Estimates for ideal, clean interfaces

With estimated r2SCAN+rVV10, we obtain for Pnnm FeP2(101) on P-3m1 MgBe2N2(10-11) an ideal work of separation of 0.93 J/m2.

With estimated r2SCAN+rVV10, we obtain for Fd-3m HfMo2 (110) on top of Pm-3m KMgF3 (110) (remark: this method failed a lab check: work of separation) an ideal work of separation of 1.18 J/m2.

With estimated r2SCAN+rVV10, we obtain for P4/mmm FePd (101) on top of P4/mmm TaRu (101) an ideal work of separation of 4.17 J/m2.

Calculations on Pm-3m NdZn(111) on Pm-3m YbIn(111) with estimated r2SCAN+rVV10 yield an ideal work of separation of 2.52 J/m2.

With estimated r2SCAN+rVV10, we obtain for I4/mmm Pa (110) on top of P212121 BaGeO3 (001) (remark: this method failed a lab check: work of separation) an ideal work of separation of 1.38 J/m2.

Calculations on Pm-3m PbTiO3 (100) on top of P63/mmc MoS2 (0001) with estimated r2SCAN+rVV10 yield an ideal work of separation of 0.78 J/m2.

Calculations on Fm-3m Ni(111) on P63/mmc NbSe2(0001) with estimated r2SCAN+rVV10 yield an ideal work of separation of 1.95 J/m2.

Calculations on I-42d CuGaTe2 (110) on top of I-42d CdSnP2 (110) with estimated r2SCAN+rVV10 yield an ideal work of separation of 1.32 J/m2.